The numbers that follow are not calculations or measurements: all are machine-learned estimates of what the specified method would give. Some random noise has been added.

If you need the interfacial segregation energy for C at an interstitial site at the interface that Si(111) forms with Pd2Ge (remark: an idealized interface), ML-estimated r2SCAN gives -0.9 eV.
Within the ML-estimated r2SCAN approximation, the bulk-to-interface segregation energy for the PtGe2 (CaCl2 type)/Si(110) interface with substitutional S on the Si site (remark: an idealized interface) takes the value about -2.6 eV.
Within the ML-estimated r2SCAN approximation, the interfacial segregation energy (energy at the preferred interface site, taking the semiconductor interior as zero) for In at a site normally held by Si at the junction of Ti2In5 and Si(001) (remark: an idealized interface) takes the value -1.50 eV.
Checked the ML-estimated r2SCAN minimum segregation energy (interface minus semiconductor interior, at the most favourable site) for Al occupying one Si site at the buried interface of LaSn3-covered SiGe(110) (remark: an idealized interface) and got -1.2 eV.
Estimated dopant segregation energy (positive if the dopant prefers the semiconductor interior to every interface site) for one Mg atom in place of a host Si atom sitting between the Ni3Sb film and the Si(111) surface (remark: an idealized interface) (ML-estimated r2SCAN): -3.40 eV.
